Machine-learning estimates, not calculations

With ML-predicted r2SCAN+rVV10, we obtain for a Tc (10-11)/RuO2 (110) stack a work of separation of 3.57 J m-2. Calculations on Fm-3m Ag(110) on P63/mmc AgCoO2(10-10) with ML-predicted r2SCAN+rVV10 (remark: this method failed a lab check: work of separation) yield a work of separation of 1.21 J m-2. Calculations on Fm-3m NbN(100) on P42/mnm ZnF2(100) with ML-predicted r2SCAN+rVV10 (remark: this method failed a lab check: work of separation) yield a work of separation of 1.48 J m-2. With ML-predicted r2SCAN+rVV10, we obtain for a RbTbSe2 (0001)/Ho2O2Se (0001) stack a work of separation of 0.17 J m-2.